Values estimated by a neural network for known or invented materials (not calculations).

We ran an ML model of a dielectric-dependent hybrid+SOC on KSbO₃/Ba₀.₅Sr₀.₅GeO₃, (001) orientation, at the in-plane lattice constant of LaScO₃ (remark: this method failed a lab check) and found that its CBO (Ba₀.₅Sr₀.₅GeO₃ − KSbO₃) is 0.62 eV. We ran ML-r²SCAN+rVV10 on amorphous Te54Al28B18 oxide (remark: a learned potential made the glass) and found that its Young's modulus is 52.5 GPa. We ran ML-r2SCAN on Al₂BeB₂ (Cmmm, No. 65) and found that its shear modulus is 100 GPa. When HfGe on BP(001) is calculated with ML-r2SCAN, the interfacial energy is 1.13 J/m². We ran ML-r2SCAN on YVO4 (I41/amd) and found that its high-frequency dielectric constant ε_∞ (r2SCAN) is 3.97. We ran ML-HSE06 on Fr2RaAm2O7 (I4/mmm) and found that its estimated energy gap is 2.45 eV. When a Ca_Mg center in Ca₇MgO₈ (P3m1, No. 156) (Δμ at the growth limit of lowest defect ΔH_f) is calculated with ML-r²SCAN with HSE06 band edges (remark: further charges may be stable), the formation energy for E_F in the middle of the band gap is 0.15 eV. We ran ML-r2SCAN on CoGa3 on Si(110) and found that its interfacial energy is 0.83 J/m². We ran ML-r²SCAN+rVV10 on I-42m Cu2ZnSiTe4(103) on F-43m AlP(100) (remark: this method failed a lab check) and found that its work of separation is 1.52 J/m². We ran ML-RPBE on the (112) facet of ReW₂Ta (Immm, No. 71) and found that its E_ads(H) from RPBE is -0.73 eV. We ran ML-r²SCAN+rVV10 with HSE06 band edges on PtGe(101) on a Ge₂Sb₂Te₅(0001) substrate (remark: this method failed a lab check) and found that its n-SBH is 0.08 eV. When amorphous HfO₂ covered by RuCa, with 7 interfacial O atoms per nm² is calculated with ML-r2SCAN (remark: a learned potential made the glass; this method failed a lab check), the effective metal work function is 3.49 eV. When Fe₂Si₄Mo₁₀Ir (I4/mmm, No. 139) is calculated with ML-r2SCAN, the bulk modulus K is 253 GPa. We ran ML-r2SCAN on CrGaO₄ (C2/m, No. 12) (calculated at 300 K) and found that its lattice thermal conductivity κ_pure of isotopically pure material is 6.0 W/m-K. When amorphous Si₁₅.₇Zr₈.₇B₄.₇Ta₄.₃O₆₆.₆ is calculated with ML-r²SCAN with HSE06's shift (remark: a learned potential made the glass; this method failed a lab check), the estimated E_Tauc is 5.44 eV. We ran ML-r2SCAN on Al₄PdIrBa₂ (Amm2, No. 38) and found that its formation energy per atom is -0.67 eV per atom. We ran an ML model of the study of adsorption in HSE06+D4 (starting from r²SCAN's structures) on the (001) surface of Sn2N (I41/amd) and found that its NH₃ adsorption energy (HSE06+D4) is -0.55 eV. When amorphous Al₂O₃ covered by AuGa is calculated with ML-r2SCAN (remark: a learned potential made the glass; this method failed a lab check), the effective metal work function is 4.16 eV. We ran ML-r2SCAN on AcBO3 (P21/m) and found that its formation energy per atom is -3.33 eV per atom. We ran ML-r2SCAN on IrNi₂Zr₁₈Br₄₅ (P2₁, No. 4) and found that its hole effective mass is 7.5 mₑ. When Nb₂K₂O₅ (P4₂/mmc, No. 131) is calculated with ML-r2SCAN, the bulk modulus K is 170 GPa. When InBe₂AgS₄ (Pmn2₁, No. 31) (carriers: holes) is calculated with ML-HSE06 with spin-orbit coupling where it matters, averaged at 300 K, over all directions, the average hole effective mass (HSE06) is 0.97 mₑ. We ran ML-r2SCAN on amorphous Ba₂₅.₇Al₁₆.₃Sc₃.₂O₅₄.₉ (remark: a learned potential made the glass) and found that its static dielectric constant ε_0 is 14.0. When YCu2 (Imma) is calculated with ML-r2SCAN, the plasma frequency ω_p is 4.35 eV. We ran ML-r²SCAN+U on CB₄O₁₀ (Amm2, No. 38) and found that its effective mass of electrons is 2.30 mₑ. When a Vac_Mg center in ordered Mg₀.₂₅Zn₀.₇₅Se (P4̄3m, No. 215) (Δμ at the growth limit of lowest defect ΔH_f) is calculated with ML-r²SCAN with HSE06 band edges (remark: further charges may be stable), the formation energy for E_F in the middle of the band gap is 1.31 eV. We ran ML-r2SCAN on Zn₄Be₁₆Li₁₃Sr₂N₁₉ (P1̄, No. 2) (calculated at 300 K) and found that its lattice thermal conductivity κ_pure of isotopically pure material is 5.5 W/m-K. We ran ML-r²SCAN+U on Mo₄PbO₁₂ (Im3̄m, No. 229) and found that its plasma frequency ω_p is 4.51 eV. When the (101̄1) facet of Ca₂Ge₅Au₁₂ (R3̄m, No. 166) is calculated with ML-RPBE, the RPBE adsorption energy of CO is -0.37 eV. We ran ML-r2SCAN on IrMnLa₂N₄ (P2₁/c, No. 14) and found that its bulk modulus K is 145 GPa. We ran ML-r2SCAN on the (001) facet of Pd₄Ga₄InMn₂ (Pmm2, No. 25) and found that its meta-GGA (r2SCAN) adsorption energy for *F is -0.84 eV. When Fm-3m Au(110) on P-4m2 CdZnTe2(112) [zincblende (110)] is calculated with ML-r²SCAN+rVV10 with HSE06 band edges (remark: this method failed a lab check), the n-SBH is 0.86 eV.